Machine-learning estimates, not calculations

Formula & Theory & Remark & Work of separation [J/m²] \\
\hline
HoMg(110) on Ir₃Si(101) & ML-r2SCAN+rVV10 & - & 4.14 \\
Be(0001) on Ga-ended Ti2GaC(0001) (211 MAX structure) & ML-r2SCAN+rVV10 & this method has passed no lab check, and failed one on pairs that react & 2.47 \\
Pbcn W2C(010) on R-3m B6P(10-11) & ML-r2SCAN+rVV10 & this method failed a lab check: work of separation & 4.51 \\
MgMoN₂(101̄2) on SiGe(110) & ML-r2SCAN+rVV10 & - & 1.96 \\
SrPd₅(101̄0) on Os(0001) & ML-r2SCAN+rVV10 & - & 3.89 \\
TaAs₂(201̄) on ScSe(100) & ML-r2SCAN+rVV10 & - & 1.73 \\
R-3m Bi4Se3(0001) on Fm-3m Au(100) & ML-r2SCAN+rVV10 & - & 1.1 \\
VRh₃(110) on CuGaS₂(103) & ML-r2SCAN+rVV10 & this method failed a lab check: work of separation & 2.85 \\
Cu₃Al(100) on BeF₂(101̄0) & ML-r2SCAN+rVV10 & this method failed a lab check: work of separation & 0.77 \\
NbSi₂(0001) on Ag₂BaSnSe₄(010) & ML-r2SCAN+rVV10 & this method failed a lab check: work of separation & 1.26 \\
LaRh(111) on LaSF(001) & ML-r2SCAN+rVV10 & this method failed a lab check: work of separation & 1.16 \\
Pm-3m VIr3(110) on P-3m1 HfSe2(0001) & ML-r2SCAN+rVV10 & this method failed a lab check: work of separation & 1.42 \\
Cr₃C(010) on Th₃N₄(0001) & ML-r2SCAN+rVV10 & this method failed a lab check: work of separation & 3.54 \\
P6/mmm YCu5(10-10) on I4/mcm Co2B(101) & ML-r2SCAN+rVV10 & - & 3.55 \\
Mg₂Sn(111) on RbLuSe₂(0001) & ML-r2SCAN+rVV10 & - & 0.22 \\
Im-3m Fe(110) on P6/mmm MgB2(10-11) & ML-r2SCAN+rVV10 & - & 3.66 \\